Rough figures, taken from calculations and perturbed at random

## monoclinic gallium(III) oxide, Zn replacing Ga paired with N replacing O
approximate hybrid DFT (HSE06) results
(2-/-) CTL above the VBM: 3.77 eV

## diamond cubic Si (Fd-3m), Ga on Si's site next to interstitial C
approximate hybrid DFT (HSE06) results
remark: the host may rearrange around Ga_Si–C_i(+1)
(0/+) CTL above the VBM: -0.04 eV

## monoclinic hafnia (P2_1/c), Li at an interstitial site paired with S replacing O
approximate hybrid DFT (HSE06) results
remark: S_O–Li_i(+5) may not be converged; a level of S_O–Li_i may be missing
(3+/5+) CTL above the VBM: 0.73 eV

## HfSiO4 (I41/amd), Al on Si's site next to interstitial H
approximate hybrid DFT (HSE06) results
(2-/0) CTL above the VBM: 5.01 eV